Machine-learning estimates for real and hypothetical materials (not simulated directly):

We ran ML-r²SCAN+rVV10 on P213 RhSi(111) on Fd-3m NaGa(111) (remark: this method failed a lab check) and found that its work of separation is 2.07 J/m².
We ran ML-r²SCAN+rVV10 on amorphous gallium zinc oxide (Zn/(Ga+Zn) = 0.32) (remark: a learned potential made the glass) and found that its Young's modulus is 103 GPa.
We ran ML-DFT-HSE06 on the barium lanthanum gallium selenide BaLaGaSe4 in #11 and found that its predicted band gap is 1.90 eV.
When MgGe2B2O8 in #2 is calculated with ML-r²SCAN+rVV10, the electron effective mass is 0.50 m_e.
We ran ML-DFT-r2SCAN on amorphous Al2O3 with a largely disordered Zn3Ca metal gate, interfacial oxygen 2 nm⁻² (remark: a learned potential made the glass; this method failed a lab check) and found that its effective work function is 3.52 eV.
We ran ML-r²SCAN with HSE06 band edges on Pt5Ga3 on AlGaN2(10-10) (remark: this method failed a lab check) and found that its electron barrier is 1.99 eV.
We ran ML-r²SCANh on Nb2GeS5O in #55 (remark: without LO-TO splitting) and found that its highest zone-center phonon is 591 cm-1.
We ran ML-r²SCAN+rVV10 on the (122) surface plane of calcium beryllium selenide CaBeSe2 in #31 and found that its surface energy is 0.55 J/m2.
When MgHg2MoO5 in R3 is calculated with ML-r²SCAN+U, the formation energy is -1.67 eV/atom.
When C3AlO in #221 is calculated with ML-DFT-r2SCAN (remark: without LO-TO splitting), the highest zone-center phonon is 1478 cm-1.
When amorphous Zr68Ba15Hf10La7 oxynitride with 43% N is calculated with ML-r²SCAN+rVV10 (remark: a learned potential made the glass), the density is 5.89 g/cm³.
We ran ML-DFT-r2SCAN on amorphous boron tin aluminum oxide (Sn/(B+Sn+Al) = 0.32, Al/(B+Sn+Al) = 0.31) (remark: a learned potential made the glass) and found that its static dielectric constant is 8.9.